Estimates, from a fitted model

# ML-estimated Debye temperature [kelvin]
ScS2 | 392
Al4PtCeSi2 | 376
BaCu2SnS2Te2 | 216
Rh3Sn5Ce2 | 243
V6Mg6Lu | 374
InGa2Pd2 | 262
Mn2.24Fe0.76P | 434
Nd2OZr4 (Fd-3m) | 236
ZrGaRh2 | 347
TlFe21B20 | 656
NiEuSrO4 | 389
BeGeO2 | 472
CeCuSb | 257
Si3Ru3N2 | 488
Ni3Sc0.87Mn0.13 | 419
NiAl3Er3S2 | 329
Zr3GeC2 | 560
Nb2GeS4 | 339
YbBCd4 | 200
Fe1.21Co0.79B | 597
Si2Rh | 391
Pd2Ti4O | 312
Mn2InGd2 | 233
SnMg2B | 389